These notes report only estimates from a machine-learned model of what the named methods would give, not calculations or measurements. Some random noise has been added.

We report the ML-estimated hybrid DFT (HSE06) binding energy of the complex (positive = bound) for neutral defects for the hafnium–zirconium complex ($\mathrm{Hf_{i}}$–$\mathrm{Zr_{Si}}$) in elemental silicon as 1.4 eV.
For the (Cd_Si–Hf_i) defect complex in 4H-SiC, we find the ML-estimated hybrid DFT (HSE06) association energy for neutral defects (positive means attraction) to be about 4.6 eV.
The entry for Ni on Si's site next to interstitial S in zinc-blende SiGe (F-43m, an ordered alloy) records the ML-estimated hybrid DFT (HSE06) binding energy (neutral defects, > 0 is attractive) as 1.3 eV.
Our ML-estimated hybrid DFT (HSE06) estimate of the interstitial trapping energy for the Cl interstitial attached to the vacancy-centred Mg4V cluster in diamond-cubic Ge (remark: all defects neutral) is 5.56 eV.
